Machine-learning estimates, not calculations

| compound | theory | work of separation (WoS) [J m⁻²] |
|---|---|---|
| Fm-3m HfO2(111) on P42/mnm TiO2(110) | ML-r²SCAN+rVV10 | 0.61 |
| ZnRh₂O₄(100) covered by tetragonal GeO₂(100) | ML-r²SCAN+rVV10 | 1.3 |